Estimated by a model fitted to DFT

Compound  Functional  Remark  Work of separation [J/m²]
CsCl-type HoMg(100)/rhombohedral KDyS2(10-11) interface  ML-estimated r²SCAN+rVV10  this method failed a lab check: work of separation  0.99
monoclinic MoO2(10-1)/L12 Ni3Si(110) interface  ML-estimated r²SCAN+rVV10  -  2.27
orthorhombic ScSi(010)/tetragonal Mo3B2(100) interface  ML-estimated r²SCAN+rVV10  -  3.12
D03 Fe3Si(111)/tetragonal TiAl(110) interface  ML-estimated r²SCAN+rVV10  -  3.54